Estimates for ideal, clean interfaces

[ML-r2SCAN+rVV10] film of Fm-3m InTe(100) on I-42d SiO2(001) (remark: this method failed a lab check: work of separation): work of separation = 0.88 J/m²
[ML-r2SCAN+rVV10] film of P-62m TaN(10-10) on P-6m2 WC(10-11): work of separation = 4.63 J/m²
[ML-r2SCAN+rVV10] film of P63/mmc Ti2AlN(0001) on P-3m1 CaCd2Sb2(0001) (remark: this method failed a lab check: work of separation): work of separation = 2.58 J/m²
[ML-r2SCAN+rVV10] P63/mmc La(0001) on I41/a SrWO4(001) (remark: this method failed a lab check: work of separation): work of separation = 1.19 J/m²
[ML-r2SCAN+rVV10] Pm-3m Sc3InN(110) on R-3m RbLaSe2(10-14) (remark: this method failed a lab check: work of separation): work of separation = 1 J/m²
[ML-r2SCAN+rVV10] P213 OsSi(110) on P212121 Ag2SiO3(001): work of separation = 2.72 J/m²
[ML-r2SCAN+rVV10] film of P42/mnm CoGa3(111) on P63/mmc V2AlC(0001): work of separation = 4.15 J/m²
[ML-r2SCAN+rVV10] film of Pnma SrZnO2(001) on Pnma LaYO3(110): work of separation = 1.47 J/m²
[ML-r2SCAN+rVV10] film of P63mc AlN(11-20) on R-3 BaSnF6(10-10): work of separation = 1.93 J/m²
[ML-r2SCAN+rVV10] film of Pnnm Pd2B(101) on P63/mcm Sc5Si3(10-10): work of separation = 3.4 J/m²
[ML-r2SCAN+rVV10] film of Fm-3m SrCl2(110) on F-43m GaSb(110): work of separation = 0.31 J/m²
[ML-r2SCAN+rVV10] P212121 KAs(001) on Fm-3m KCl(110): work of separation = 0.47 J/m²
[ML-r2SCAN+rVV10] Fm-3m DyH2(111) on C2/m TaTe2(20-1): work of separation = 1.36 J/m²
[ML-r2SCAN+rVV10] film of Pnnm CaCl2(100) on P42/mnm SnO2(110): work of separation = 1.16 J/m²
[ML-r2SCAN+rVV10] Fd-3m Si(111) on R-3m Bi2Te2Se(0001): work of separation = 0.88 J/m²
[ML-r2SCAN+rVV10] film of Pm-3m ZrRu(100) on Pnma MgB4(001) (remark: this method failed a lab check: work of separation): work of separation = 4.31 J/m²
[ML-r2SCAN+rVV10] film of P4/mmm NbRu(101) on P63/mmc ZrNi3(0001): work of separation = 4.57 J/m²
[ML-r2SCAN+rVV10] K(110) on top of ζ-Fe2N-type V2C(110) (remark: this method has passed no lab check, and failed one on pairs that react): work of separation = 1.02 J/m²
[ML-r2SCAN+rVV10] film of Pm-3m FeNi3(110) on Cmcm ZrSi2(021): work of separation = 4.14 J/m²
[ML-r2SCAN+rVV10] I4/mmm Bi2O2Te(112) on R-3m NaLuS2(0001): work of separation = 0.77 J/m²
[ML-r2SCAN+rVV10] F-43m BP(100) on Fm-3m BaF2(110): work of separation = 1.08 J/m²
[ML-r2SCAN+rVV10] film of I4/mcm W2B(211) on P-3m1 Ag2F(10-10): work of separation = 2.43 J/m²
[ML-r2SCAN+rVV10] P63/mmc SrAgP(10-12) on C2/c CaAl4O7(100): work of separation = 1.06 J/m²
[ML-r2SCAN+rVV10] Ru(0001) on Sr-ended SrZrO3(010) (orthorhombic perovskite structure) (remark: this method failed a lab check: a work of adhesion's change between two substrates): work of separation = 1.11 J/m²